Surrogate-model predictions

Task: estimate the ML-r²SCAN+rVV10 result for titanium(101̄0) [P6₃/mmc] deposited on AgYTe₂(100) [P4̄2₁m] (remark: this method failed a lab check: work of separation).
Answer: ideal work of separation (W_sep) 2 J m⁻²

Task: estimate the ML-r²SCAN+rVV10 result for zirconium monogermanide (001) [Pnma] deposited on V₃Ge(110) [Pm3̄n].
Answer: ideal work of separation (W_sep) 3.3 J m⁻²

Q: What does ML-r²SCAN+rVV10 give for silver(110) [Fm3̄m] deposited on yttrium antimonide (100) [Fm3̄m]?
A: The ideal work of separation (W_sep) is 1.3 J m⁻².

Task: estimate the ML-r²SCAN+rVV10 result for tungsten carbide (112̄0) [P6̄m2] deposited on nickel monoaluminide (110) [Pm3̄m].
Answer: ideal work of separation (W_sep) 3.7 J m⁻²